Surrogate-model predictions

PtSn(10-11) on RbLuSe₂(11-20) by estimated r2SCAN+rVV10 (remark: this method failed a lab check: work of separation) -> ideal work of separation (W_sep) 1.19 J m-2
Pt₂Si(100) on CaS(100) by estimated r2SCAN+rVV10 (remark: this method failed a lab check: work of separation) -> ideal work of separation (W_sep) 1.02 J m-2
P21/m TaS3(10-2) on Fm-3m BaSe(100) by estimated r2SCAN+rVV10 (remark: this method failed a lab check: work of separation) -> ideal work of separation (W_sep) 0.29 J m-2
BaPd(010) on Ta₂N(11-2-1) by estimated r2SCAN+rVV10 -> ideal work of separation (W_sep) 1.41 J m-2
F-43m AlP(110) on I-42d ZnGeAs2(110) by estimated r2SCAN+rVV10 -> ideal work of separation (W_sep) 1.93 J m-2
La₂O₂Se(0001) on PbS(111) by estimated r2SCAN+rVV10 -> ideal work of separation (W_sep) 0.48 J m-2
PrSF(001) on AgBr(100) by estimated r2SCAN+rVV10 -> ideal work of separation (W_sep) 0.95 J m-2
Ni₃P(110) on PtIn₂(110) by estimated r2SCAN+rVV10 -> ideal work of separation (W_sep) 2.14 J m-2
Fm-3m Ca(100) on P21/m ZrS3(001) by estimated r2SCAN+rVV10 (remark: this method failed a lab check: work of separation) -> ideal work of separation (W_sep) 2.24 J m-2
Cr₃Si(110) on RuO₂(100) by estimated r2SCAN+rVV10 -> ideal work of separation (W_sep) 6.12 J m-2
Pm-3m ThRh3(110) on Fm-3m Na2Se(111) by estimated r2SCAN+rVV10 (remark: this method failed a lab check: work of separation) -> ideal work of separation (W_sep) 1.21 J m-2
MnSb(10-10) on Ti₅Se₄(110) by estimated r2SCAN+rVV10 -> ideal work of separation (W_sep) 0.93 J m-2
Mo₃Al₂C(110) on LiBr(110) by estimated r2SCAN+rVV10 (remark: this method failed a lab check: work of separation) -> ideal work of separation (W_sep) 0.61 J m-2
Cu₃Ge(100) on SiTe₂(0001) by estimated r2SCAN+rVV10 -> ideal work of separation (W_sep) 0.86 J m-2
Bi(0001)/B-type pentoxide-structured Ta₂O₅(100) interface by estimated r2SCAN+rVV10 (remark: this method failed a lab check: a work of adhesion's change between two substrates) -> separation work 0.33 J m-2
I4/mmm SrGa4(112) on C2/c Li3TaO4(001) by estimated r2SCAN+rVV10 (remark: this method failed a lab check: work of separation) -> ideal work of separation (W_sep) 0.81 J m-2